{"formula": "Ti₂AlN/AlSb(001) contact", "xc": "ML-r²SCAN", "areal energy density of the interface [J/m2]": 0.47}
{"formula": "WNi₄/AlP(110) contact", "xc": "ML-r²SCAN", "areal energy density of the interface [J/m2]": 0.74}
{"formula": "ErBi/InP(001) contact", "xc": "ML-r²SCAN", "areal energy density of the interface [J/m2]": -0.28}
{"formula": "Ir/CdSe(0001̄) contact", "xc": "ML-r²SCAN", "areal energy density of the interface [J/m2]": 1.57}